# A fitted model's guesses for materials that may not exist (not first-principles results)

According to ML-r2SCAN+U, CoMnAl2O6 (#146) has an electron band mass of 4.6 m_e.
According to ML-DFT (r2SCAN), YZnInS4 (#74) has a bulk modulus B of 74 GPa.
At the ML-r2SCAN+rVV10 level, a film of CsS (101) on Mg (0001) (remark: this method failed a lab check) shows a work per unit area to separate the interface into two free surfaces of 0.40 J/m2.
At the ML-DFT (r2SCAN) level, CaMgZrScSb3Pt2 (#69) shows a predicted band gap Eg of 0.00 eV.
According to ML-DFT (r2SCAN), the (110) facet of Ba5Nb2O10 (#36) has a surface energy σ of 0.66 J/m2.
At the ML-r2SCAN with HSE06 band edges level, the ScAg4–AlN (000-1) interface (remark: this method failed a lab check) shows an Ec − EF at the interface of 2.24 eV.
According to ML-DFT (r2SCAN), La2Pt3In4Ge (#115) has a predicted band gap Eg of 0.00 eV.
At the ML-DFT (r2SCAN) level, TaBaSrOx glass (Ta:Ba:Sr = 44:38:18) (remark: a learned potential made the glass) shows a static dielectric constant of 13.9.
At the ML-DFT (r2SCAN) level, Hf3Ni12Al (#123) shows a predicted band gap Eg of 0.00 eV.
At the ML-DFT (r2SCAN) level, the (100) surface of CaIn2GeN4 (Pmn21) shows a surface energy σ of 1.33 J/m2.
According to ML-r2SCAN+rVV10 with HSE06 band edges, TiO2 (110) (P4_2/mnm) covered by Ti (0001) (remark: this method failed a lab check) has an Ec − EF at the interface of 0.28 eV.
According to ML-DFT (r2SCAN), Hf2Th3AlPb2N (#15) has a Drude plasma frequency calculated with r2SCAN of 2.21 eV.